| formula | symmetry | system | theory | defect formation energy [eV] |
|---|---|---|---|---|
| Sr5Al2In4Te4S10 | Fmm2 | neutral S vacancy, S-rich | ML-r2SCAN+rVV10 | 2.27 |
| WMo2Ni3Ga3 | Ama2 | neutral Ni vacancy, Ni-rich | ML-DFT (r2SCAN) | 1.35 |
| Mn5VN6 | C2/m | neutral N vacancy defect, N-rich | ML-DFT (r2SCAN) | 0.64 |
| Fe2Ni2F9 | Pnma | neutral Fe vacancy defect, Fe-rich | ML-DFT (r2SCAN) | 3.84 |
| Al3O | P6_322 | neutral O vacancy defect, O-rich | ML-DFT (r2SCAN) | 4.96 |
| La6UN8 | Fm-3m | neutral N vacancy defect, N-rich | ML-DFT (r2SCAN) | 1.87 |
| BaCo4Sb12 | Im-3 | neutral Sb vacancy defect, Sb-rich | ML-DFT (r2SCAN) | 1.61 |
| Ni5Al3 | Cmmm | neutral Ni vacancy defect, Ni-rich | ML-DFT (r2SCAN) | 1.30 |
| TlSi3SbSe5 | R3m | neutral Se vacancy defect, Se-rich | ML-r2SCAN+rVV10 | 1.76 |
| Ba2Bi2O7 | Imma | neutral O vacancy, O-rich | ML-DFT (r2SCAN) | 1.12 |
| Ti2Al2O7 | P-1 | neutral Ti vacancy defect, Ti-rich | ML-DFT (r2SCAN) | 14.23 |
| Ta2MoSi6 | C222 | neutral Si vacancy defect, Si-rich | ML-DFT (r2SCAN) | 1.54 |
| Y8Ge3SeS4 | R-3m | neutral Se vacancy, Se-rich | ML-r2SCAN+rVV10 | 4.88 |
| Co3MnF12 | P-1 | neutral Co vacancy defect, Co-rich | ML-r2SCAN+U | 7.70 |
| LiYAlPN4 | I-4 | neutral N vacancy, N-rich | ML-DFT (r2SCAN) | 4.31 |
| Li2FeSiO4 | P21/c | neutral O vacancy, O-rich | ML-DFT (r2SCAN) | 5.68 |
| Al4SiC2 | P6_3/mmc | neutral C vacancy defect, C-rich | ML-DFT (r2SCAN) | 2.57 |
| La6Cu2Ag | P-62m | neutral Cu vacancy defect, Cu-rich | ML-r2SCAN+rVV10 | 0.54 |
| Sn5PoTe4 | R3m | neutral Te vacancy, Te-rich | ML-r2SCAN+rVV10 | 2.04 |
| Tb3OPSe2 | C2/m | neutral O vacancy defect, O-rich | ML-DFT (r2SCAN) | 6.32 |
| KMn4BeAs4 | Immm | neutral As vacancy defect, As-rich | ML-r2SCAN+rVV10 | 2.78 |
| Sr10MnRu4O20 | I4/mmm | neutral O vacancy defect, O-rich | ML-DFT (r2SCAN) | 3.33 |
| La2MgFeO6 | C2/m | neutral O vacancy defect, O-rich | ML-r2SCAN+U | 2.44 |
| AgAlS2 | I-42d | neutral Al vacancy defect, Al-rich | ML-DFT (r2SCAN) | 6.20 |
| SrTeO3 | Pnma | neutral O vacancy, O-rich | ML-DFT (r2SCAN) | 3.18 |
| Hf2InN | P63/mmc | neutral Hf vacancy, Hf-rich | ML-DFT (r2SCAN) | 2.51 |
| LaScMgSn2 | I-4m2 | neutral Mg vacancy defect, Mg-rich | ML-DFT (r2SCAN) | 1.14 |
| ordered ZrInCu3Te2.5Se2.5 | P-1 | neutral Cu vacancy defect, Cu-rich | ML-r2SCAN+rVV10 | 0.22 |
| Ba2Zn4AlSi3 | P-4m2 | neutral Al vacancy defect, Al-rich | ML-DFT (r2SCAN) | 0.74 |
| La8PtP3Te4 | R-3m | neutral La vacancy, La-rich | ML-DFT (r2SCAN) | 3.56 |
| LiAg3TiSe4 | P-43m | neutral Se vacancy defect, Se-rich | ML-r2SCAN+rVV10 | 2.64 |
| Zr2Ti3C4 | C2/m | neutral C vacancy defect, C-rich | ML-DFT (r2SCAN) | 1.96 |